Surrogate-model predictions

| Compound | System | Method | Binding energy (positive if they attract) (between neutral defects) [eV] |
|---|---|---|---|
| germanium | C occupying one Ge site paired with the Pd-on-Ge substitution at nearest-neighbour distance | ML-HSE06 | 0.46 |